Estimated by a model fitted to DFT

{"formula": "Na(110) in contact with Mo-ended Mo2B(001)", "xc": "surrogate r2SCAN+rVV10", "remark": "this method has passed no lab check, and failed one on pairs that react", "reversible work per unit area to separate the interface into two free surfaces [J m⁻²]": 1.43}
{"formula": "Fm-3m Cu(100) on C2/m TaSb2(001)", "xc": "surrogate r2SCAN+rVV10", "work per unit area to separate the interface into two free surfaces [J m⁻²]": 3.16}
{"formula": "tetragonal NbGa3(001)/orthorhombic ZrSi2(001) interface", "xc": "surrogate r2SCAN+rVV10", "work per unit area to separate the interface into two free surfaces [J m⁻²]": 2.93}
{"formula": "hexagonal WC(10-11)/rhombohedral ZnTiO3(10-14) interface", "xc": "surrogate r2SCAN+rVV10", "remark": "this method failed a lab check: work of separation", "work per unit area to separate the interface into two free surfaces [J m⁻²]": 2.35}
{"formula": "SiC(110) [F-43m]/cubic SnF3(110) interface", "xc": "surrogate r2SCAN+rVV10", "work per unit area to separate the interface into two free surfaces [J m⁻²]": 2.8}
{"formula": "hexagonal Er(10-10)/hexagonal MgB2(10-10) interface", "xc": "surrogate r2SCAN+rVV10", "work per unit area to separate the interface into two free surfaces [J m⁻²]": 4.26}
{"formula": "tetragonal Co2B(101)/cubic Au(110) interface", "xc": "surrogate r2SCAN+rVV10", "work per unit area to separate the interface into two free surfaces [J m⁻²]": 2.9}
{"formula": "R-3m Ti5Al2C3(0001) on P6/mmm BaAg5(0001)", "xc": "surrogate r2SCAN+rVV10", "work per unit area to separate the interface into two free surfaces [J m⁻²]": 3.08}
{"formula": "tetragonal AlInAs2(001) [zincblende (100)]/tetragonal AlInP2(100) [zincblende (110)] interface", "xc": "surrogate r2SCAN+rVV10", "work per unit area to separate the interface into two free surfaces [J m⁻²]": 0.92}
{"formula": "tetragonal Ti2N(110)/hexagonal Hf(10-11) interface", "xc": "surrogate r2SCAN+rVV10", "work per unit area to separate the interface into two free surfaces [J m⁻²]": 3.69}
{"formula": "La(001) in contact with SrO(001)", "xc": "surrogate r2SCAN+rVV10", "remark": "this method failed a lab check: a work of adhesion's change between two substrates", "reversible work per unit area to separate the interface into two free surfaces [J m⁻²]": 0.95}
{"formula": "cubic Si(100)/rhombohedral Ba3As2O8(01-12) interface", "xc": "surrogate r2SCAN+rVV10", "work per unit area to separate the interface into two free surfaces [J m⁻²]": 1.12}
{"formula": "hexagonal BN(0001)/rhombohedral NaLuS2(10-14) interface", "xc": "surrogate r2SCAN+rVV10", "work per unit area to separate the interface into two free surfaces [J m⁻²]": 0.28}
{"formula": "Pm-3m ScPt3(111) on F-43m ZnS(110)", "xc": "surrogate r2SCAN+rVV10", "remark": "this method failed a lab check: work of separation", "work per unit area to separate the interface into two free surfaces [J m⁻²]": 1.45}
{"formula": "Fm-3m Cu(100) on F-43m TaRuSb(110)", "xc": "surrogate r2SCAN+rVV10", "remark": "this method failed a lab check: work of separation", "work per unit area to separate the interface into two free surfaces [J m⁻²]": 3.18}
{"formula": "P4/mmm TiAl(110) on P6/mmm ZrB2(0001)", "xc": "surrogate r2SCAN+rVV10", "work per unit area to separate the interface into two free surfaces [J m⁻²]": 5.34}